Rough figures, taken from calculations and perturbed at random.

Going by approximate r2SCAN+rVV10 with HSE06 band edges, the electron injection barrier for the RuB2 (110)/Sb2S3 (100) contact (remark: this method failed a lab check: a barrier's change between two metals on one substrate) should be 0.41 eV.
If approximate r2SCAN+rVV10 with HSE06 band edges is used for P63/mmc Co(10-10) on R-3m KYS2(10-11) (remark: this method failed a lab check: a barrier's change between two metals on one substrate), the resulting electron injection barrier is about 0.70 eV.
Within the approximate r2SCAN+rVV10 with HSE06 band edges approximation, the electron injection barrier for the SrMg (100)/KLaO2 (10-14) contact (remark: this method failed a lab check: a barrier's change between two metals on one substrate) takes the value about 1.70 eV.
Turning to the MoN (11-20)/Nb2O5 (100) contact (remark: this method failed a lab check: a barrier's change between two metals on one substrate), the approximate r2SCAN+rVV10 with HSE06 band edges electron injection barrier amounts to about 0.39 eV.
Applied to MoIr3 in contact with Ge (001) (remark: this method failed its lab check), approximate r2SCAN with HSE06 band edges gives the electron injection barrier as about 0.4 eV.
Approximate r2SCAN with HSE06 band edges predicts the electron injection barrier for CoGa on c-BN(001) (remark: this method failed its lab check) to be 3.26 eV.
Method: approximate r2SCAN with HSE06 band edges; property: electron injection barrier; structure: TaAl3 on InAlP2(110) (remark: this method failed its lab check); value: about 0.8 eV.
Result for Ni3Si on diamond(001) (remark: this method failed its lab check), approximate r2SCAN with HSE06 band edges level, electron injection barrier: about 4.5 eV.
Using approximate r2SCAN with HSE06 band edges, we find that the electron injection barrier for Zr3In in contact with AlN (0001) (remark: this method failed its lab check) is 2.96 eV.
The entry for amorphous Zr0.6La0.4O1.8 on GaN (remark: a learned potential made the glass; this method failed a lab check: barrier for electrons) records the approximate r2SCAN with hybrid band edges conduction band offset (Zr0.6La0.4O1.8 relative to GaN) as 1.56 eV.
With the approximate r2SCAN+rVV10 with HSE06 band edges functional, the electron injection barrier for Ni(111) on La2SiO5(−101) (X1 oxyorthosilicate structure) works out to about 2.7 eV.
The approximate r2SCAN with HSE06 band edges data give the electron injection barrier for TiSb in contact with SiGe (110) (remark: this method failed its lab check) as 0.7 eV.
For the electron injection barrier of ErPt3 in contact with AlGaN2 (000-1) (remark: this method failed its lab check; 4f levels left out), approximate r2SCAN with HSE06 band edges yields about 3.17 eV.
